{"formula": "Rb5SiBiAs2", "sg": "Pnma", "xc": "ML-r2SCAN meta-GGA", "r2SCAN-BTE orientationally averaged lattice thermal conductivity at 300 K in the isotopically pure limit [W/(m K)]": 0.303}